Estimates for ideal, clean interfaces

CsCl-type YAg (111)/orthorhombic ThSe2 (001) interface by ML-r2SCAN+rVV10 (remark: this method failed a lab check: work of separation) => work of separation W_sep 1.6 J/m²
cubic LaSn3 (111)/cubic Ge (111) interface by ML-r2SCAN+rVV10 (remark: this method failed a lab check: work of separation) => work of separation W_sep 1.8 J/m²